formula; space group; theory; formation enthalpy [eV atom⁻¹]
Mo3SClF23; No. 107; ML-DFT (r2SCAN); -2.39
Na2[Ac(OH)4]Cl; No. 5; ML-DFT (r2SCAN); -1.92
Co11AsPt7Se28O7; No. 2; ML-r2SCAN+U; -0.48
SrZnAl2S5; No. 162; ML-DFT (r2SCAN); -1.38
AgMgCl4; No. 15; ML-r2SCAN+U+rVV10; -1.29
Fe2In; No. 164; ML-DFT (r2SCAN); 0.14
BaPdZnSb2; No. 129; ML-DFT (r2SCAN); -0.77
CaAu3P2; No. 12; ML-DFT (r2SCAN); -0.46
PdPt3Sn4S4; P3m1; ML-r2SCAN+rVV10; -0.53
C4Mo3Sr; No. 25; ML-DFT (r2SCAN); -0.04
SiP4O12; No. 14; ML-DFT (r2SCAN); -2.30
TaCaO2; No. 194; ML-hybrid DFT (HSE06); -2.44
V24Ga3Si4Pt; No. 38; ML-DFT (r2SCAN); -0.38
Y4Fe2In5; No. 10; ML-DFT (r2SCAN); -0.35
MgSnSb2; I-42d; ML-DFT (r2SCAN); -0.20
SiSb3Ru3Au2; No. 1; ML-DFT (r2SCAN); -0.20